Surrogate-model predictions

According to ML-estimated r2SCAN+rVV10, body-centered cubic Ta(110) with a cubic LaRh$_{2}$(111) overlayer has a work per unit area to separate the interface into two free surfaces of 3.33 J m⁻². At the ML-estimated r2SCAN+rVV10 level, TiO$_{2}$(110) (P4$_{2}$/mnm) with a hexagonal MnBi(10-10) overlayer (remark: this method failed a lab check: work of separation) shows a work per unit area to separate the interface into two free surfaces of 0.61 J m⁻². According to ML-estimated r2SCAN+rVV10, rhombohedral KErTe$_{2}$(10-14) with a hexagonal Ru(10-11) overlayer (remark: this method failed a lab check: work of separation) has a work per unit area to separate the interface into two free surfaces of 1.76 J m⁻². According to ML-estimated r2SCAN+rVV10, cubic CdTe(110) with a tetragonal Ga$_{2}$AsP(100) [zincblende (110)] overlayer has a work per unit area to separate the interface into two free surfaces of 0.4 J m⁻². At the ML-estimated r2SCAN+rVV10 level, Al(001) on IrO$_{2}$(101) (remark: this method has passed no lab check, and failed one on pairs that react) shows a reversible work per unit area to separate the interface into two free surfaces of 4.76 J m⁻². At the ML-estimated r2SCAN+rVV10 level, I4/mmm La2O2Te(103) on R-3m RbTmS2(10-14) shows a work per unit area to separate the interface into two free surfaces of 1.09 J m⁻². At the ML-estimated r2SCAN+rVV10 level, tetragonal Ti$_{4}$O$_{5}$(001) with a rutile-type IrO$_{2}$(100) overlayer shows a work per unit area to separate the interface into two free surfaces of 4.43 J m⁻². At the ML-estimated r2SCAN+rVV10 level, kesterite-type Cu$_{2}$ZnGeTe$_{4}$(001) with a half-Heusler LiAlSi(100) overlayer shows a work per unit area to separate the interface into two free surfaces of 1.8 J m⁻². At the ML-estimated r2SCAN+rVV10 level, I4/mmm In(101) on Fm-3m NiO(100) (remark: this method failed a lab check: work of separation) shows a work per unit area to separate the interface into two free surfaces of 0.73 J m⁻². At the ML-estimated r2SCAN+rVV10 level, hexagonal NiAs(10-10) with a cubic ScSe(100) overlayer shows a work per unit area to separate the interface into two free surfaces of 1.58 J m⁻². According to ML-estimated r2SCAN+rVV10, trigonal SrGeTeO$_{6}$(11-20) with a rhombohedral PdCoO$_{2}$(01-12) overlayer (remark: this method failed a lab check: work of separation) has a work per unit area to separate the interface into two free surfaces of 1.39 J m⁻². At the ML-estimated r2SCAN+rVV10 level, orthorhombic AlInN$_{2}$(100) [wurtzite (11-20)] with a face-centered cubic Pd(110) overlayer (remark: this method failed a lab check: work of separation) shows a work per unit area to separate the interface into two free surfaces of 2.51 J m⁻². At the ML-estimated r2SCAN+rVV10 level, I4/m Nb4N5(100) on I4/mcm Ni2B(110) shows a work per unit area to separate the interface into two free surfaces of 3.69 J m⁻². According to ML-estimated r2SCAN+rVV10, ReO3-type UO$_{3}$(110) with a hexagonal Co(10-10) overlayer (remark: this method failed a lab check: work of separation) has a work per unit area to separate the interface into two free surfaces of 1.88 J m⁻². According to ML-estimated r2SCAN+rVV10, P-3m1 Sb2Te(0001) on Pm-3n W(111) has a work per unit area to separate the interface into two free surfaces of 3.01 J m⁻². According to ML-estimated r2SCAN+rVV10, B2 HoHg(100) with a CsCl-type TbMg(100) overlayer has a work per unit area to separate the interface into two free surfaces of 2.93 J m⁻². According to ML-estimated r2SCAN+rVV10, orthorhombic BaAg$_{2}$(112) with an orthorhombic Fe$_{3}$Al$_{2}$Si$_{4}$(001) overlayer has a work per unit area to separate the interface into two free surfaces of 2.13 J m⁻². According to ML-estimated r2SCAN+rVV10, ε-Ni$_{3}$N(10-11) with a tetragonal Sn(100) overlayer has a work per unit area to separate the interface into two free surfaces of 3.14 J m⁻². At the ML-estimated r2SCAN+rVV10 level, P6/mmm TiB2(10-11) on P-3m1 Nd2O3(01-11) (remark: this method failed a lab check: work of separation) shows a work per unit area to separate the interface into two free surfaces of 1.67 J m⁻². At the ML-estimated r2SCAN+rVV10 level, hexagonal WC(10-10) with a cubic LaRu$_{2}$(111) overlayer shows a work per unit area to separate the interface into two free surfaces of 3.34 J m⁻². According to ML-estimated r2SCAN+rVV10, P-6m2 ZrTe(10-11) on P-3m1 NiTe2(0001) has a work per unit area to separate the interface into two free surfaces of 1.67 J m⁻². At the ML-estimated r2SCAN+rVV10 level, CuAu(101) on NbO(110) (remark: this method has passed no lab check, and failed one on pairs that react) shows a reversible work per unit area to separate the interface into two free surfaces of 2.47 J m⁻². At the ML-estimated r2SCAN+rVV10 level, cubic Fe$_{4}$N(100) with an orthorhombic Y$_{4}$C$_{5}$(100) overlayer shows a work per unit area to separate the interface into two free surfaces of 2.28 J m⁻². According to ML-estimated r2SCAN+rVV10, Sn(100) on ScN(001) (remark: this method failed its lab check) has a reversible work per unit area to separate the interface into two free surfaces of 0.76 J m⁻². According to ML-estimated r2SCAN+rVV10, body-centered cubic V(110) with a hexagonal NbSe$_{2}$(0001) overlayer has a work per unit area to separate the interface into two free surfaces of 2.85 J m⁻². According to ML-estimated r2SCAN+rVV10, Nb(110) on SnO(001) (remark: this method failed a lab check: a work of adhesion's change between two substrates) has a reversible work per unit area to separate the interface into two free surfaces of 1.45 J m⁻². At the ML-estimated r2SCAN+rVV10 level, Pb(001) on SnO$_{2}$(110) (remark: this method failed a lab check: a work of adhesion's change between two substrates) shows a reversible work per unit area to separate the interface into two free surfaces of 0.98 J m⁻². According to ML-estimated r2SCAN+rVV10, Fm-3m Co2MnAl(100) on Pnma HfSi(110) has a work per unit area to separate the interface into two free surfaces of 3.61 J m⁻². At the ML-estimated r2SCAN+rVV10 level, B3 BeTe(110) with a tetragonal Cu$_{2}$CdGeSe$_{4}$(001) overlayer shows a work per unit area to separate the interface into two free surfaces of 0.29 J m⁻². At the ML-estimated r2SCAN+rVV10 level, layered perovskite Ca$_{3}$Ti$_{2}$O$_{7}$(110) with a face-centered cubic Al(111) overlayer (remark: this method failed a lab check: work of separation) shows a work per unit area to separate the interface into two free surfaces of 0.97 J m⁻². At the ML-estimated r2SCAN+rVV10 level, R-3m LiPb(11-20) on R-3m CdCN2(11-20) (remark: this method failed a lab check: work of separation) shows a work per unit area to separate the interface into two free surfaces of 1 J m⁻². According to ML-estimated r2SCAN+rVV10, tetragonal AlInAs$_{2}$(100) [zincblende (110)] with a tetragonal CuInSe$_{2}$(110) overlayer has a work per unit area to separate the interface into two free surfaces of 1.44 J m⁻².